Estimates only: a machine-learned model predicted what each named method would give, and no value below is a calculation or measurement. Some random noise has been added.

Question: For the indium–sodium complex (In_Mg–Na_i) in magnesium oxide MgO, what is the Eb for neutral pair from neutral constituents (energy cost of separating the pair) in ML-estimated HSE06? Answer: 0.5 eV.
According to ML-estimated HSE06, the pairing energy (positive means attraction) for neutral pair from neutral constituents for a complex of an O-site vacancy and a Ta-for-Ce substitution in ceria (CeO2) (#225) equals 0.7 eV.
Modelling the W(110)/matlockite-structured LaOBr(001) interface with 0.17 ML of fluorine (remark: not checked against measurements) with ML-estimated r2SCAN, one finds that the relaxed work of adhesion is about 0.40 J/m².
If you need the pair binding energy (neutral pair from neutral constituents, > 0 is attractive) for substitutional copper on the zinc site next to substitutional silicon on the zinc site in ZnO, ML-estimated HSE06 gives 2.94 eV.
Density functional theory with ML-estimated HSE06 puts the E$_{bind}$ for neutral pair from neutral constituents (isolated defects minus complex) for Ag on W's site next to Zr on W's site in 2H-WSe2 (P63/mmc) at about 0.5 eV.
Based on ML-estimated HSE06, the E$_{bind}$ (neutral defects, positive means attraction) for Bi on Ge's site next to O on Ge's site in diamond-cubic Ge (Fd-3m) is estimated at about 1.33 eV.
